Q: What does ML-r2SCAN give for NaCa4(BO3)3 (100) [Ama2] (from the bulk band edges)?
A: The ionization energy is 5.12 eV.